A fitted model's guesses for real and hypothetical materials (not simulated directly):

When La$_6$Mn$_2$AlCrSe$_{14}$ in #173 is calculated with ML-r²SCAN+rVV10, the hole eff. mass is 3 mₑ.